RbIn2BaTe4 (No. 10)
functional: ML-r2SCAN+rVV10
remark: without LO-TO splitting
highest Γ-point phonon frequency: 152 cm-1

a-Si0.51La0.35B0.08Mg0.06O1.725
functional: ML-r²SCAN
remark: a learned potential made the glass
static dielectric constant ε_0: 11.2